Estimates for ideal, clean interfaces

Fm-3m Cu(110) on Pa-3 MgTe2(110) / ML-r²SCAN+rVV10 (remark: this method failed a lab check: work of separation) / work of separation: 1.7 J/m²
I-4 Ni3P(110) on Pm-3m VTc(111) / ML-r²SCAN+rVV10 / work of separation: 4 J/m²
LaYO3(110) on top of SrBiO3(011) / ML-r²SCAN+rVV10 / work of separation: 1.9 J/m²
YIr2(111) on top of GdAlO3(110) / ML-r²SCAN+rVV10 (remark: this method failed a lab check: work of separation) / work of separation: 2.2 J/m²
Cu3Au(111) on top of YZn(111) / ML-r²SCAN+rVV10 / work of separation: 3.2 J/m²
SrGa4(101) on top of LaPd3(110) / ML-r²SCAN+rVV10 / work of separation: 2.9 J/m²
R-3m MoB2(01-12) on P-3m1 PtTe2(0001) / ML-r²SCAN+rVV10 / work of separation: 1.5 J/m²
ZrGe2(010) on top of Nb2AlC(0001) / ML-r²SCAN+rVV10 / work of separation: 4.8 J/m²
O-terminated delafossite-type PdCoO2(0001) with a Ce(111) overlayer / ML-r²SCAN+rVV10 (remark: this method has passed no lab check, and failed one on pairs that react) / work of separation: 5.2 J/m²
I-42m V3S(110) on P-3m1 AgScSe2(0001) / ML-r²SCAN+rVV10 (remark: this method failed a lab check: work of separation) / work of separation: 1.4 J/m²
ThSe(100) on top of Os(10-10) / ML-r²SCAN+rVV10 / work of separation: 3.7 J/m²
RhTe(10-10) on top of CuGaSe2(110) / ML-r²SCAN+rVV10 (remark: this method failed a lab check: work of separation) / work of separation: 0.8 J/m²
P-6m2 ZrTe(10-10) on I4/mmm Ba2ZrO4(110) / ML-r²SCAN+rVV10 (remark: this method failed a lab check: work of separation) / work of separation: 0.6 J/m²
ZnTe(110) on top of rhombohedral Al2O3(01-12) / ML-r²SCAN+rVV10 / work of separation: 0.3 J/m²
SrCO3(001) on top of CaMg2N2(0001) / ML-r²SCAN+rVV10 / work of separation: 0.8 J/m²
LaGa2(10-12) on top of LaYO3(100) / ML-r²SCAN+rVV10 (remark: this method failed a lab check: work of separation) / work of separation: 1.2 J/m²